Surrogate-model predictions

* Pm-3m RuAl(100) on Pnnm RuP2(010): ML-estimated r2SCAN+rVV10 (remark: this method failed a lab check: work of separation) ideal work of separation 4.54 J/m²
* P4/nmm TaMoN(001) on I-42m Cu2CdGeTe4(001): ML-estimated r2SCAN+rVV10 (remark: this method failed a lab check: work of separation) ideal work of separation 1.13 J/m²
* Pmc21 AlGaN2(100) [wurtzite (11-20)] on R-3m CuCrO2(01-12): ML-estimated r2SCAN+rVV10 ideal work of separation 1.66 J/m²
* Ru$_{2}$Si(001) [Pnma]/GaN(110) [F$\bar{4}$3m] interface: ML-estimated r2SCAN+rVV10 (remark: this method failed a lab check: work of separation) ideal work of separation 2.55 J/m²